Learned estimates of DFT results

CaMn4O9 (P2/c) was studied in ML-r2SCAN, quasi-harmonic to first order, where its direction-averaged linear expansion coefficient αL(300 K) computed with the r2SCAN functional equals 6.3 ppm/K.
Within ML-r²SCAN, rocksaline MgWN2 is found to have an orientation-averaged linear expansion coefficient α(300 K) of 5.3 ppm/K.
Within ML-r2SCAN, quasi-harmonic to first order, Ca10WN8 (P63/mmc) is found to have a direction-averaged linear expansion coefficient αL(300 K) computed with the r2SCAN functional of 10.9 ppm/K.
SrMg8Cd3S12 (P-43m) was studied in ML-r2SCAN+rVV10, quasi-harmonic to first order, where its direction-averaged linear expansion coefficient αL(300 K) computed with the r2SCAN functional equals 4.1 ppm/K.
LaRu2Zn2B (P4/mmm) was studied in ML-r²SCAN, where its orientation-averaged linear expansion coefficient α(300 K) equals 8.9 ppm/K.
Ba12P6N (R-3) was studied in ML-r²SCAN, where its orientation-averaged linear expansion coefficient α(300 K) equals 13.8 ppm/K.
Within ML-r2SCAN, quasi-harmonic to first order, Hf3B4N (P63/mmc) is found to have a direction-averaged linear expansion coefficient αL(300 K) computed with the r2SCAN functional of 5.5 ppm/K.
Within ML-r2SCAN, quasi-harmonic to first order, V4W3Al (Pmmm) is found to have a direction-averaged linear expansion coefficient αL(300 K) computed with the r2SCAN functional of 6.3 ppm/K.
Within ML-r2SCAN, quasi-harmonic to first order, Bi2ScGaO6 (P21/c) is found to have a direction-averaged linear expansion coefficient αL(300 K) computed with the r2SCAN functional of 9.4 ppm/K.
V3Te4 (C2/m) was studied in ML-r2SCAN, quasi-harmonic to first order, where its direction-averaged linear expansion coefficient αL(300 K) computed with the r2SCAN functional equals 13.9 ppm/K.
Sc2Al2Ga (P4/mbm) was studied in ML-r²SCAN, where its orientation-averaged linear expansion coefficient α(300 K) equals 12.7 ppm/K.
Within ML-r2SCAN, quasi-harmonic to first order, Ta2VN5 (P21212) is found to have a direction-averaged linear expansion coefficient αL(300 K) computed with the r2SCAN functional of 4.5 ppm/K.